Rough figures, taken from calculations and perturbed at random

| compound | symmetry | case | functional | remark | result |
|---|---|---|---|---|---|
| low quartz (silica) | - | Kᵢ–C_Si center | approximate HSE | - | (0/+1) donor level above the valence band 5.34 eV |
| monoclinic zirconia | - | Ta_Zr–Ge_Zr center | approximate HSE | some electrons of Ge_Zr–Ta_Zr(-2) may be the host's own | (−2/−1) double acceptor level above the valence band 5.18 eV |
| diamond cubic silicon | - | Cuᵢ defect | approximate HSE | - | (0/+1) donor level above the valence band 1.18 eV |
| wurtzite gallium nitride | - | v_N–Cd_Ga center | approximate HSE | - | (0/+2) transition level above the valence band 0.81 eV |
| HfZrO4 | Pc | La on Zr's site next to Y on Zr's site, an ordered alloy | approximate HSE | the host may rearrange around La_Zr–Y_Zr(+1) | (0/+1) donor level above the valence band 0.62 eV |
| 4H-silicon carbide | No. 186 | v_C–Ti_Si center | approximate HSE | - | (+1/+2) double donor level above the valence band 1.55 eV |